# Machine-learning estimates for known or invented materials

When the Zr2Pd–4H-SiC(000-1) interface is calculated with ML-r2SCAN with HSE06 band edges (remark: this method failed a lab check), the Schottky barrier height for electrons is 1.21 eV.
We ran ML-r2SCAN+rVV10 on the (011) NaCdInTe2 surface (space group P2/m, #10) and found that its surface energy is 0.32 J/m2.
When IrSbSe (space group P213) is calculated with ML-DFT-r2SCAN, the directionally averaged lattice thermal conductivity κ_l at 300 K for a monoisotopic composition (Peierls–Boltzmann equation, r2SCAN) is 18.2 W m-1 K-1.
We ran ML-PBE0 on SrZnB2O5 (space group C2, #5) and found that its electronic dielectric constant is 2.72.